ZnIn4Se5 in P-3m1 by ML-r2SCAN → effective mass of electrons 0.166 m_0
Tl2ScInI6 (thallium scandium indium iodide) in P21/c by ML-r2SCAN+rVV10 → effective mass of electrons 1.66 m_0